Estimated by a model fitted to DFT

{"formula": "CsAu(100) (Pm-3m) with a Ta(110) (Im-3m) overlayer", "xc": "estimated r2SCAN+rVV10", "remark": "this method failed a lab check: work of separation", "work of separation W_sep [J m⁻²]": 1.6}
{"formula": "Ni3C(01-12) (R-3c) with a ScGe(010) (Cmcm) overlayer", "xc": "estimated r2SCAN+rVV10", "work of separation W_sep [J m⁻²]": 3.3}
{"formula": "CaSnO3(0001) (R-3) with a MgSiN2(010) (Pna2_1) overlayer", "xc": "estimated r2SCAN+rVV10", "work of separation W_sep [J m⁻²]": 1.4}
{"formula": "TiNiSn(110) (F-43m) with an YSi(010) (Cmcm) overlayer", "xc": "estimated r2SCAN+rVV10", "remark": "this method failed a lab check: work of separation", "work of separation W_sep [J m⁻²]": 2.5}
{"formula": "V8N(110) (P4_2/mnm) with a CuSe2(101) (Pnnm) overlayer", "xc": "estimated r2SCAN+rVV10", "work of separation W_sep [J m⁻²]": 4.3}
{"formula": "TaB2(0001) (P6/mmm) with a Ti2O3(0001) (R-3c) overlayer", "xc": "estimated r2SCAN+rVV10", "work of separation W_sep [J m⁻²]": 3.1}
{"formula": "Nb3Sn(100) (Pm-3n) with a Ni(110) (Fm-3m) overlayer", "xc": "estimated r2SCAN+rVV10", "work of separation W_sep [J m⁻²]": 4.3}
{"formula": "GeO2(10-10) (P3_121) with a BeTe(110) (F-43m) overlayer", "xc": "estimated r2SCAN+rVV10", "work of separation W_sep [J m⁻²]": 1.9}